Output of a DFT surrogate (not calculations).

| Compound | Space group | Case | Functional | Lattice component of thermal conductivity (κl) [W/m-K] |
|---|---|---|---|---|
| KCr(SeO4)2 | P-3 | at 300 K | ML-r2SCAN+U | 1.47 |
| orthorhombic K2BeSi4O10 | Pmm2 | at 300 K | ML-r²SCAN | 1.52 |